Surrogate-model predictions for real and hypothetical materials (not simulated directly):

Crystal, Symmetry, System, Theory, Result
Mg4Zn3HgTe8, P-42m, -, ML-r2SCAN meta-GGA, bulk modulus B 41.8 GPa
bcc metallic rhodium, -, dilute Ga impurity, ML-r2SCAN meta-GGA, enthalpy of solution from the pure element -1.33 eV